Machine-learning estimates, not calculations

crystal; space group; system; theory; migration barrier [eV]
aluminum nitride (AlN); -; vacancy-assisted diffusion of substitutional Mo on Al sites, q=0; ML-predicted DFT-r2SCAN; 3.12
zinc telluride (ZnTe); -; interstitial Zr diffusion, q=+2; surrogate DFT-r2SCAN; 1.47
Ge; -; vacancy-assisted diffusion of substitutional Re on Ge sites, q=-1; ML-predicted DFT-r2SCAN; 1.66
ZnS; F-43m; Sn migration by the interstitial mechanism, zinc-blende, charge 0; ML-DFT-r2SCAN; 0.75
Si; -; interstitial Zr diffusion, q=+1; surrogate DFT-HSE06; 2.36
tetragonal ZrO2; -; interstitial Fe diffusion, q=+1; ML-predicted DFT-r2SCAN; 1.95
magnesium oxide (MgO); -; vacancy-assisted diffusion of substitutional Ge on Mg sites, q=0; estimated DFT-r2SCAN; 2.55
NiSi2; Fm-3m; W migration by the vacancy mechanism, fluorite-type, on Si's site, paired with a vacancy of Si; ML-estimated DFT-r2SCAN; 2.2
rutile SnO2; -; interstitial Ti diffusion, q=+1; ML-estimated DFT-r2SCAN; 0.87
gallium antimonide (GaSb); -; vacancy-assisted diffusion of substitutional Ta on Ga sites, q=+1; estimated DFT-r2SCAN; 1.78
3C-SiC; -; vacancy-assisted diffusion of substitutional I on C sites, q=-1; ML-estimated DFT-r2SCAN; 5.02
rhombohedral YOF; -; interstitial Ta diffusion, q=+2; surrogate DFT-r2SCAN; 1.79
rutile TiO2; -; vacancy-assisted diffusion of substitutional Sb on Ti sites, q=-3; ML-estimated DFT-HSE06; 2.35
zircon-type ZrSiO4; -; vacancy-assisted diffusion of substitutional Se on O sites, q=0; ML-predicted DFT-r2SCAN; 4.12
indium phosphide (InP); -; interstitial Ni diffusion, q=0; estimated DFT-r2SCAN; 0.69
corundum Al2O3; -; vacancy-assisted diffusion of substitutional As on O sites, q=+1; estimated DFT-HSE06; 2.9